OsIr3 (P63/mmc) by ML-r2SCAN (remark: without LO-TO splitting) => highest phonon wavenumber at q = 0 (without LO–TO splitting) 195 cm^-1
monoclinic K<sub>2</sub>HgSe<sub>2</sub> (potassium mercury selenide) (C2/m) by ML-r²SCAN+rVV10 (remark: without LO-TO splitting) => highest phonon wavenumber at q = 0 (without LO–TO splitting) 256 cm^-1
triclinic V<sub>3</sub>O<sub>4</sub>F<sub>2</sub> (P-1) by ML-r²SCAN+U (remark: without LO-TO splitting) => highest phonon wavenumber at q = 0 (without LO–TO splitting) 708 cm^-1
orthorhombic Sc<sub>3</sub>Ta<sub>3</sub>AuS<sub>7</sub> (scandium tantalum gold sulfide) (Pnma) by ML-r²SCAN+rVV10 (remark: without LO-TO splitting) => highest phonon wavenumber at q = 0 (without LO–TO splitting) 403 cm^-1
CaBa(CO3)2 (R-3) by ML-r²SCAN+U (remark: without LO-TO splitting) => highest phonon wavenumber at q = 0 (without LO–TO splitting) 1432 cm^-1
trigonal Li<sub>2</sub>PuF<sub>6</sub> (lithium plutonium fluoride) (P-31m) by ML-r²SCAN+U (remark: without LO-TO splitting) => highest phonon wavenumber at q = 0 (without LO–TO splitting) 528 cm^-1
rhombohedral CaMgN<sub>2</sub> (calcium magnesium nitride) (R-3m) by ML-r2SCAN (remark: without LO-TO splitting) => highest phonon wavenumber at q = 0 (without LO–TO splitting) 1123 cm^-1
tetragonal La<sub>2</sub>CuO<sub>4</sub> (lanthanum copper oxide) (I4/mmm) by ML-r2SCAN (remark: without LO-TO splitting) => highest phonon wavenumber at q = 0 (without LO–TO splitting) 544 cm^-1
rhombohedral Na<sub>4</sub>Cu<sub>3</sub>FeO<sub>8</sub> (sodium copper iron oxide) (R-3m) by ML-r²SCAN+U (remark: without LO-TO splitting) => highest phonon wavenumber at q = 0 (without LO–TO splitting) 564 cm^-1
CuBiBO4 (Fddd) by ML-r²SCANh (remark: without LO-TO splitting) => highest phonon wavenumber at q = 0 (without LO–TO splitting) 1141 cm^-1
hexagonal RbZnP (rubidium zinc phosphide) (P6<sub>3</sub>/mmc) by ML-r2SCAN (remark: without LO-TO splitting) => highest phonon wavenumber at q = 0 (without LO–TO splitting) 306 cm^-1
triclinic Li<sub>4</sub>EuMgSi<sub>2</sub>S<sub>8</sub> (P-1) by ML-r²SCAN+rVV10 (remark: without LO-TO splitting) => highest phonon wavenumber at q = 0 (without LO–TO splitting) 575 cm^-1